Estimated by a model fitted to DFT

{"formula": "TiO2", "sg": "I41/amd", "case": "-3 state of As(Ti) diffusing via V(Ti), anatase", "xc": "ML-estimated HSE06", "migration barrier [eV]": 2.49}
{"formula": "GaAs", "sg": "F-43m", "case": "interstitial Sc diffusion, zinc-blende, charge +1", "xc": "surrogate r2SCAN", "migration barrier [eV]": 1.44}
{"formula": "fluorite-type CoSi2", "case": "K_Si with a neighbouring V_Si", "xc": "ML-predicted r2SCAN", "rate-limiting migration barrier [eV]": 2.38}
{"formula": "3C-SiC", "case": "In_int carrying total charge +1", "xc": "ML-predicted r2SCAN", "migration barrier [eV]": 2.24}
{"formula": "MgO", "sg": "Fm-3m", "case": "interstitial As atoms in the +5 charge state, rock-salt", "xc": "surrogate r2SCAN", "diffusion barrier [eV]": 3.11}
{"formula": "ZnS", "case": "Zr(i) in the +4 charge state, zinc-blende", "xc": "ML-r2SCAN", "kinetic barrier to long-range diffusion [eV]": 1.93}
{"formula": "CaF2", "case": "interstitial Br atoms carrying total charge -1, fluorite-type", "xc": "ML-predicted r2SCAN", "energy barrier for diffusion (excluding formation) [eV]": 0.91}
{"formula": "ZnO", "sg": "P63mc", "case": "migration of interstitial H, wurtzite, charge -1", "xc": "ML-estimated r2SCAN", "diffusion barrier [eV]": 1.12}